formula, symmetry, case, theory, surface energy per unit area [J/m^2]
nickel indium antimonide (Ni2InSb3), No. 6, (121) face, ML-r2SCAN+rVV10, 0.91